Hf2In3N4 (space group C2/m, No. 12), (2 0 1) facet; ML-r²SCAN; work function: 3.89 eV
YTaO4(010) covered by Pt(111); ML-r2SCAN+rVV10 (remark: this method failed a lab check); work of separation: 0.74 J/m²
LiPaUO6 (space group P321); ML-r2SCAN+U and HSE06; static dielectric constant: 20.7
Cu3Mn4Ta4MgO24 (space group P-42m, No. 111); ML-r2SCAN+U; bulk modulus: 198 GPa
NbN on 4H-SiC(0001); ML-r²SCAN; interface energy: -0.13 J/m²
N48Si49O3 glass (2.838 g/cm3); ML-r2SCAN+rVV10 (remark: a learned potential made the glass); formation energy: -0.97 eV/atom
46Ta2O5–54ZrO2 glass (mol%); ML-r2SCAN+rVV10 (remark: a learned potential made the glass); formation energy: -3.25 eV/atom
58.5Al2O3–27.6SiO2–9.8HfO2–4.1La2O3 glass (mol%); ML-r2SCAN+rVV10 (remark: a learned potential made the glass); Young's modulus: 130 GPa
SnCr2K2O6 (space group Pnma, No. 62); ML-r2SCAN+U; formation energy: -2.16 eV/atom
Sc3CsTe5 (space group C2/m, No. 12); ML-r2SCAN+rVV10; shear modulus: 19.4 GPa
ReB2(11−20) covered by Rh(111); ML-r2SCAN+rVV10 (remark: this method failed a lab check); work of separation: 5.40 J/m²
Ca0.5Pb0.5HfO3/NaSbO3 heterojunction grown on Ca0.5Pb0.5HfO3(001); an ML model of a dielectric-dependent hybrid + SOC (remark: this method failed a lab check); hole barrier from the first layer into the second: 1.53 eV
Mo3Sr4 (space group I-43d, No. 220); ML-HSE; predicted band gap: 0.00 eV
amorphous La91Al9 oxide; ML-r2SCAN+rVV10 (remark: a learned potential made the glass); Young's modulus: 79 GPa
amorphous Nb86Y14 oxide; ML-r2SCAN+rVV10 (remark: a learned potential made the glass); formation energy: -2.98 eV/atom
Pm-3m NbIr3(100) on an I4/mmm Sr2TiO4(001) substrate; ML-r2SCAN+rVV10 with HSE06 band edges (remark: this method failed a lab check); electron barrier: -0.12 eV